Output of a DFT surrogate for known or invented materials:

[ML-r2SCAN on a learned potential's paths] Ti₆C₅O [P4/mmm, tetragonal], O vacancy (V_O) diffusion, path: the easiest: migration barrier = 4.0 eV
[ML-HSE06 + SOC] junction between In₀.₈₁₂₅Al₀.₁₈₇₅As₀.₄₃₇₅Sb₀.₅₆₂₅ and In₀.₄₃₇₅Al₀.₅₆₂₅Sb, pseudomorphic on Al₀.₀₆₂₅Ga₀.₉₃₇₅Sb(001) (remark: this method failed a lab check): hole barrier from the first layer into the second = -0.1 eV
[ML-DFT-r2SCAN] AcMg₂Cu [Cmcm, orthorhombic], (110) face: work function = 2.8 eV
[ML-DFT-r2SCAN] ScW2Mn9 [R-3m], (01-18) surface: work function = 4.0 eV
[ML-r2SCAN+rVV10 with HSE06 band edges] Pd(001) coating on BP(110): electron barrier = 1.5 eV
[ML-r2SCAN+rVV10] ScYS₃ [P2₁/m, monoclinic]: mean electron mass = 0.7 electron masses
[ML-DFT-r2SCAN] CsCrGeTe₃ [P2₁, monoclinic]: hole mass = 1.2 m_e
[an ML model of a dielectric-dependent hybrid + SOC] junction between PbHf₀.₂₅Ge₀.₇₅O₃ and PbTiO₃, pseudomorphic on LSAT(001) (remark: this method failed a lab check): hole barrier from the first layer into the second = -0.4 eV
[ML-r2SCAN+rVV10] Pd(111) coating on TaN-ended tungsten carbide-type TaN(10−11) (remark: this method failed a lab check): work of separation = 3.8 J/m²
[ML-DFT-r2SCAN] Sn(TeO₃)₂ [P2₁/c, monoclinic], Sn_Te + Te_Sn antisite pair, charge: 0: energy to exchange two nearby atoms = 3.2 eV
[ML-r2SCAN with HSE06 band edges] Zr2Cu on AlSb(001) (remark: this method failed a lab check): electron barrier = 0.8 eV
[ML-DFT-r2SCAN] C₁₃H₉IN₂O₂ [P-1, triclinic]: bulk modulus = 11 GPa
[ML-DFT-r2SCAN] amorphous Fe69B19Ta12 (remark: a learned potential made the glass): formation energy = 0.0 eV/atom
[ML-r2SCAN+rVV10] glassy TiO₂-SiO₂-HfO₂ (32 mol% SiO₂ and 6 mol% HfO₂, balance TiO₂) (remark: a learned potential made the glass): formation energy = -3.2 eV/atom
[ML-r2SCAN+rVV10 with HSE06 band edges] Au(001) coating on ThO₂(111): electron barrier = 3.2 eV
[ML-DFT-r2SCAN] Ag₃OI [Pm-3m, cubic]: mean lattice thermal conductivity with one isotope of each element at 300 K by the Boltzmann equation in r2SCAN = 1.0 W/(m K)